| crystal | symmetry | case | functional | remark | result |
|---|---|---|---|---|---|
| Cu₆Cd₃As₄S₁₂ | #146 | arsenic-on-copper antisite defect | ML-r2SCAN with HSE06 band edges | further charges may be stable | transition level above valence band (+1/0) 0.48 eV |
| K6Ti4PtO14 | Pmn21 | - | ML-r2SCAN | - | hole mass 12.0 m_e |
| intermetallic Sc₄Mo₄PdPt | #59 | - | ML-r2SCAN | - | plasma frequency 3.32 eV |
| Cs₆SCl₄(001) | #128 | from the bulk band edges | ML-r2SCAN+rVV10 | - | ionization potential 2.78 eV |
| Sr₃SiO₅ | #130 | vacancy on the oxygen sublattice, at the allowed chemical potentials that minimize its formation energy | ML-r2SCAN with HSE06 band edges | further charges may be stable | formation energy with Fermi level in mid gap -0.20 eV |
| B₀.₅₉Ba₀.₄₁O₁.₂₉₅ glass | - | - | ML-r2SCAN+rVV10 | a learned potential made the glass | Young's modulus 42.7 GPa |
| Hf6CoSb2 | P-62m | - | ML-r2SCAN | - | plasma frequency 3.43 eV |
| Zr₄GeN₃(10-12) | #194 | - | ML-r2SCAN+rVV10 | - | surface energy 2.11 J/m2 |
| Bi(0001)/PtS₂ monolayer contact | - | - | ML-r2SCAN+rVV10 | - | unrelaxed work of separation 0.33 J/m² |
| NaLiTi₃O₇ (sodium lithium titanium oxide) | #69 | migration of the oxygen vacancy, ion charge: -2, path: the easiest | ML-r2SCAN on a learned potential's paths | - | migration barrier 0.61 eV |
| NaMgF₃(001)/MgO(100) junction | - | - | ML-r2SCAN+rVV10 with HSE06 band edges | - | valence offset (film less substrate) -3.79 eV |
| hexagonal MoS₂(0001)/Ga₇Te₁₀(01-12) interface | - | - | ML-r2SCAN+rVV10 | this method failed a lab check | work of separation 0.20 J/m² |